# Output of a DFT surrogate for known or invented materials (not first-principles results)

With ML-HSE06 + SOC, we obtain for the In0.5625Al0.4375As0.5625Sb0.4375/GaSb interface on GaSb(001) (remark: this method failed a lab check) a valence band offset E_v(In0.5625Al0.4375As0.5625Sb0.4375) − E_v(GaSb) of -0.48 eV.
With ML-HSE06 + SOC, we obtain for the In0.9375Ga0.0625As0.9375Sb0.0625/AlSb interface on GaSb(001) (remark: this method failed a lab check) a valence band offset E_v(In0.9375Ga0.0625As0.9375Sb0.0625) − E_v(AlSb) of -0.12 eV.
With ML-HSE06 + SOC, we obtain for the In0.5625Al0.4375As/Zn0.1875Mg0.8125Se interface on InP(001) (remark: this method failed a lab check) a valence band offset E_v(In0.5625Al0.4375As) − E_v(Zn0.1875Mg0.8125Se) of 1.46 eV.
Calculations on the In0.9375Ga0.0625P/AlAs0.375Sb0.625 interface on InAs(001) with ML-HSE06 + SOC (remark: this method failed a lab check) yield a valence band offset E_v(In0.9375Ga0.0625P) − E_v(AlAs0.375Sb0.625) of -0.31 eV.
Calculations on InAs0.125P0.875/In0.3125Al0.6875P on InP(001) with ML-HSE06 + SOC (remark: this method failed a lab check) yield a valence band offset E_v(InAs0.125P0.875) − E_v(In0.3125Al0.6875P) of 0.16 eV.
Calculations on the AlAs0.25P0.75/Al0.1875Ga0.8125As0.75P0.25 interface on GaAs0.875P0.125(001) with ML-HSE06 + SOC (remark: this method failed a lab check) yield a valence band offset E_v(AlAs0.25P0.75) − E_v(Al0.1875Ga0.8125As0.75P0.25) of -0.65 eV.
Calculations on the In0.1875Al0.75Ga0.0625As0.9375P0.0625/Ge interface on Ge(110) with ML-HSE06 + SOC (remark: this method failed a lab check) yield a valence band offset E_v(In0.1875Al0.75Ga0.0625As0.9375P0.0625) − E_v(Ge) of -0.99 eV.
Calculations on Hg0.3125Mg0.6875S/In0.3125Ga0.6875As0.0625P0.9375 on Al0.5625Ga0.4375As(001) with ML-HSE06 + SOC (remark: this method failed a lab check) yield a valence band offset E_v(Hg0.3125Mg0.6875S) − E_v(In0.3125Ga0.6875As0.0625P0.9375) of -1.23 eV.
Calculations on the Cd0.375Mg0.625S/Zn0.8125Cd0.1875S0.5625Se0.4375 interface on Si(001) with ML-HSE06 + SOC (remark: this method failed a lab check) yield a valence band offset E_v(Cd0.375Mg0.625S) − E_v(Zn0.8125Cd0.1875S0.5625Se0.4375) of -0.83 eV.
Calculations on the ZnS0.4375Se0.5625/ZnS0.6875Se0.3125 interface on GaAs(001) with ML-HSE06 + SOC (remark: this method failed a lab check) yield a valence band offset E_v(ZnS0.4375Se0.5625) − E_v(ZnS0.6875Se0.3125) of 0.08 eV.
With ML-HSE06 + SOC, we obtain for GaAs0.625Sb0.375/In0.1875Al0.8125As0.6875Sb0.3125 on In0.8125Al0.1875P(001) (remark: this method failed a lab check) a valence band offset E_v(GaAs0.625Sb0.375) − E_v(In0.1875Al0.8125As0.6875Sb0.3125) of 0.37 eV.
Calculations on the Al0.8125Ga0.1875P/AlAs0.5Sb0.5 interface on GaSb(110) with ML-HSE06 + SOC (remark: this method failed a lab check) yield a valence band offset E_v(Al0.8125Ga0.1875P) − E_v(AlAs0.5Sb0.5) of -0.35 eV.